Machine-learning estimates for possibly hypothetical materials (not calculations):

crystal  symmetry  method  elastic shear modulus [GPa]
Ir3RhSb8  P-1, #2  ML-DFT-PBEsol  72
Bi3Cu3Er2Ge6HfS23  P-1, #2  ML-r²SCAN+rVV10  21.8
AgBaIn2Rh  I4mm, #107  ML-DFT-r2SCAN  19.1
MgPt9Sn2  P4/mmm, #123  ML-DFT-r2SCAN  77
Au4BiMn  P4/mmm, #123  ML-DFT-r2SCAN  17.8
Ga2RhSn  P21/c, #14  ML-DFT-r2SCAN  42.2
AgMg3Te4  C2/c, #15  ML-DFT-r2SCAN  14.5
K3Se3Si  C2/m, #12  ML-r²SCAN+rVV10  12.8